Estimates for ideal, clean interfaces

Task: estimate the ML-estimated r2SCAN+rVV10 result for Sc2C(01-11) [P-3m1]/TiB(210) [Pnma].
Answer: work per unit area to separate the interface into two free surfaces 3.1 J m⁻²

Q: What does ML-estimated r2SCAN+rVV10 give for AlN(10-10) [P63mc]/RbLuS2(10-11) [R-3m]?
A: The work per unit area to separate the interface into two free surfaces is 0.67 J m⁻².

Q: What does ML-estimated r2SCAN+rVV10 give for Ba3Nb2O8(0001) [R-3m]/Li2Te(111) [Fm-3m]?
A: The work per unit area to separate the interface into two free surfaces is 0.72 J m⁻².

Q: What does ML-estimated r2SCAN+rVV10 give for RbTmS2(0001) [R-3m]/LaSF(001) [P4/nmm]?
A: The work per unit area to separate the interface into two free surfaces is 0.23 J m⁻².

Task: estimate the ML-estimated r2SCAN+rVV10 result for Cu3Sn(100) [Pmmn]/NbAu2(10-10) [P6/mmm].
Answer: work per unit area to separate the interface into two free surfaces 3.6 J m⁻²

Q: What does ML-estimated r2SCAN+rVV10 give for Pm-3m LaPd3(100) on Imm2 Cu2SnTe3(010)?
A: The work per unit area to separate the interface into two free surfaces is 1.89 J m⁻².

Q: What does ML-estimated r2SCAN+rVV10 give for Pbam PbZrO3(011) on Pnma CaH2(001)?
A: The work per unit area to separate the interface into two free surfaces is 1.42 J m⁻².

Task: estimate the ML-estimated r2SCAN+rVV10 result for Ni5Ge3(110) [C2]/PtSe2(0001) [P-3m1].
Answer: work per unit area to separate the interface into two free surfaces 1.25 J m⁻²

Q: What does ML-estimated r2SCAN+rVV10 give for Cmce FeSi2(110) on P-3m1 Tm2O2S(0001)?
A: The work per unit area to separate the interface into two free surfaces is 1.82 J m⁻².

Task: estimate the ML-estimated r2SCAN+rVV10 result for YPt2(100) [Fd-3m]/CuBr(100) [F-43m] (remark: this method failed a lab check: work of separation).
Answer: work per unit area to separate the interface into two free surfaces 1.89 J m⁻²

Task: estimate the ML-estimated r2SCAN+rVV10 result for TiSi(210) [Pnma]/MgAu(100) [Pm-3m].
Answer: work per unit area to separate the interface into two free surfaces 2.08 J m⁻²

Task: estimate the ML-estimated r2SCAN+rVV10 result for TiIr3(110) [Pm-3m]/YPt2(110) [Fd-3m].
Answer: work per unit area to separate the interface into two free surfaces 4.68 J m⁻²